Estimated by a model fitted to DFT

[ML-estimated r2SCAN+rVV10] Zn(0001) in contact with Pt-terminated PtCoO2(0001) (remark: this method has passed no lab check, and failed one on pairs that react): W_sep = 3.96 J m-2
[ML-estimated r2SCAN+rVV10] hexagonal Ru(0001) on a Heusler Co2FeGa(111) substrate: W_sep = 4.82 J m-2
[ML-estimated r2SCAN+rVV10] I41/a HfGeO4(001) on R-3c IrF3(10-14): W_sep = 1.99 J m-2
[ML-estimated r2SCAN+rVV10] cubic PtSn2(110) on a tetragonal V8N(110) substrate: W_sep = 3.16 J m-2
[ML-estimated r2SCAN+rVV10] I4/mmm Pt2Si(112) on Cc Ga2Se3(010) (remark: this method failed a lab check: work of separation): W_sep = 1.28 J m-2
[ML-estimated r2SCAN+rVV10] fcc Al(110) on a hexagonal SrAgP(0001) substrate (remark: this method failed a lab check: work of separation): W_sep = 1.5 J m-2
[ML-estimated r2SCAN+rVV10] orthorhombic TiSi(001) on a rhombohedral NaScO2(0001) substrate (remark: this method failed a lab check: work of separation): W_sep = 0.55 J m-2
[ML-estimated r2SCAN+rVV10] P-6m2 WC(10-10) on F-43m BeS(110) (remark: this method failed a lab check: work of separation): W_sep = 0.96 J m-2
[ML-estimated r2SCAN+rVV10] I4/mmm Gd2BiO2(001) on P-6m2 WC(10-11): W_sep = 3.38 J m-2
[ML-estimated r2SCAN+rVV10] η′-Cu6Sn5(110) on an orthorhombic Nb2B3(111) substrate: W_sep = 2.75 J m-2
[ML-estimated r2SCAN+rVV10] Pt(001) in contact with MgTiO3(10−14) (remark: this method failed a lab check: a work of adhesion's change between two substrates): W_sep = 1.19 J m-2
[ML-estimated r2SCAN+rVV10] tetragonal Hf5Te4(100) on a TaN(10-11) (P-6m2) substrate: W_sep = 1.52 J m-2
[ML-estimated r2SCAN+rVV10] trigonal Ho2O2Se(0001) on a cubic BP(110) substrate: W_sep = 0.94 J m-2
[ML-estimated r2SCAN+rVV10] Pm-3m ScAl3(110) on Fm-3m Ac(110): W_sep = 2.05 J m-2
[ML-estimated r2SCAN+rVV10] cubic TiC(100) on an orthorhombic GaO2H(100) substrate (remark: this method failed a lab check: work of separation): W_sep = 0.88 J m-2
[ML-estimated r2SCAN+rVV10] Ce(001) in contact with ZrSiO4(100) (remark: this method failed a lab check: a work of adhesion's change between two substrates): W_sep = 1.74 J m-2
[ML-estimated r2SCAN+rVV10] Ni(001) on TiSi2(010) (C49 structure) (remark: this method has passed no lab check, and failed one on pairs that react): W_sep = 4.34 J m-2
[ML-estimated r2SCAN+rVV10] monoclinic TiO(001) on a hexagonal Zr5Si3(10-11) substrate: W_sep = 3.14 J m-2
[ML-estimated r2SCAN+rVV10] cubic Ar(100) on a monoclinic YNbO4(010) substrate: W_sep = 0.16 J m-2
[ML-estimated r2SCAN+rVV10] hexagonal Ru(0001) on a rhombohedral Ga2O3(0001) substrate (remark: this method failed a lab check: work of separation): W_sep = 1.58 J m-2
[ML-estimated r2SCAN+rVV10] orthorhombic Zr3AlN(001) on a cubic ZrIr3(111) substrate: W_sep = 4.33 J m-2
[ML-estimated r2SCAN+rVV10] tetragonal ZrO2(100) on a pyrochlore Lu2Sn2O7(110) substrate: W_sep = 1.99 J m-2
[ML-estimated r2SCAN+rVV10] cubic AuZn(111) on a B27-TiB(101) substrate: W_sep = 3.42 J m-2
[ML-estimated r2SCAN+rVV10] fcc Rh(110) on a tetragonal BiOF(001) substrate (remark: this method failed a lab check: work of separation): W_sep = 1.01 J m-2
[ML-estimated r2SCAN+rVV10] cubic LuPd(110) on a hexagonal Hf5Ge3(10-10) substrate: W_sep = 3.03 J m-2
[ML-estimated r2SCAN+rVV10] β′-NbRu(110) on a hexagonal Sr(10-11) substrate: W_sep = 2.06 J m-2
[ML-estimated r2SCAN+rVV10] tetragonal XeF2(101) on a PbFCl-type NdSF(001) substrate: W_sep = 0.68 J m-2
[ML-estimated r2SCAN+rVV10] cubic CaSe(100) on a trigonal CaZn2P2(0001) substrate: W_sep = 0.57 J m-2
[ML-estimated r2SCAN+rVV10] P21 HfZrO4(102) [ferroelectric hafnia (210)] on R-3 CaSnF6(01-12): W_sep = 0.98 J m-2
[ML-estimated r2SCAN+rVV10] monoclinic MoO2(100) on a monoclinic NbSb2(20-1) substrate: W_sep = 0.93 J m-2
[ML-estimated r2SCAN+rVV10] orthorhombic Co2Si(101) on a cubic SrF2(111) substrate (remark: this method failed a lab check: work of separation): W_sep = 0.74 J m-2
[ML-estimated r2SCAN+rVV10] orthorhombic Y3Ge5(001) on a tetragonal TiAl(110) substrate: W_sep = 3.24 J m-2